Throughout this document, values are a machine-learned model's estimates of what the named functional would produce, not calculations or measurements. Some random noise has been added.

Note on the Ta-on-Si substitution adjacent to a single Te atom replacing Si in Si (Fd-3m): pair dissociation energy (energy needed to split the neutral pair into isolated neutral defects) with surrogate HSE06 is 1.23 eV.
With the surrogate HSE06 functional, the neutral complex binding energy for interstitial Na directly beside the Ba-on-Si substitution in SiGe (F-43m) works out to 1.91 eV.
Evaluating the binding energy (drop in energy from two distant neutral defects to one neutral pair) for Ni at an interstitial site and Sb on the Ti sublattice side by side in rutile TiO2 with surrogate HSE06 gives 0.2 eV.
For the defect-defect binding energy for substitutional Sb on the O site with the Br_O substitutional defect as its nearest neighbour in GeO2 (P3121) (remark: all defects neutral), the surrogate HSE06 value is 2.0 eV.
The surrogate r2SCAN prediction for the interfacial segregation energy of an extra B atom between lattice sites at the junction of WN and Si(110) (remark: an idealized interface) is -3.3 eV.
Entry for the Co_i defect at the amorphous La2O3/Si(001) interface (remark: an idealized interface; a learned potential made the glass): surrogate r2SCAN best-site segregation energy (interface minus semiconductor interior) = -0.08 eV.
